Values estimated by a neural network (not calculations).

Calculations on β-Ga2O3(001) covered by ZrVSi with ML-r²SCAN with HSE06 band edges (remark: this method failed a lab check) yield a Schottky barrier height for electrons of -0.05 eV.
Calculations on CdSe(0001) covered by Nb2Se with ML-r²SCAN with HSE06 band edges (remark: this method failed a lab check) yield a Schottky barrier height for electrons of -0.26 eV.
With ML-r²SCAN with HSE06 band edges, we obtain for MoRh3 on GaSb(001) (remark: this method failed a lab check) a Schottky barrier height for electrons of 0.48 eV.
With ML-r²SCAN with HSE06 band edges, we obtain for ZnS(001) covered by CrB (remark: this method failed a lab check) a Schottky barrier height for electrons of 1.20 eV.
Calculations on AlGaAs2(001) covered by CrB with ML-r²SCAN with HSE06 band edges (remark: this method failed a lab check) yield a Schottky barrier height for electrons of 0.91 eV.
Calculations on Si(001) covered by Mo3S4, with S segregated at the interface with ML-r²SCAN with HSE06 band edges (remark: this method failed a lab check) yield a Schottky barrier height for electrons of 0.38 eV.
Calculations on Cd2SeTe(001) covered by RuGa with ML-r²SCAN with HSE06 band edges (remark: this method failed a lab check) yield a Schottky barrier height for electrons of 0.10 eV.
With ML-r²SCAN with HSE06 band edges, we obtain for ScRe2 on 3C-SiC(110) (remark: this method failed a lab check) a Schottky barrier height for electrons of 0.43 eV.
With ML-r²SCAN with HSE06 band edges, we obtain for β-Ga2O3(010) covered by Ni2P (remark: this method failed a lab check) a Schottky barrier height for electrons of 0.87 eV.
With ML-r²SCAN with HSE06 band edges, we obtain for InGaP2(110) covered by Pt2Te3 (remark: this method failed a lab check) a Schottky barrier height for electrons of 1.08 eV.
With ML-r²SCAN with HSE06 band edges, we obtain for Ge(110) covered by Cr3Ga (remark: this method failed a lab check) a Schottky barrier height for electrons of 0.50 eV.
Calculations on InAs(110) covered by YAu with ML-r²SCAN with HSE06 band edges (remark: this method failed a lab check) yield a Schottky barrier height for electrons of -0.58 eV.
Calculations on 4H-SiC(000-1) covered by PdTe2 with ML-r²SCAN with HSE06 band edges (remark: this method failed a lab check) yield a Schottky barrier height for electrons of 1.53 eV.
With ML-r²SCAN with HSE06 band edges, we obtain for Si(111) covered by TiB, with Se segregated at the interface (remark: this method failed a lab check) a Schottky barrier height for electrons of 0.38 eV.
Calculations on Ir2Si on AlGaSb2(001) with ML-r²SCAN with HSE06 band edges (remark: this method failed a lab check) yield a Schottky barrier height for electrons of 0.51 eV.
With ML-r²SCAN with HSE06 band edges, we obtain for SrSi on GaN(0001) (remark: this method failed a lab check) a Schottky barrier height for electrons of 0.33 eV.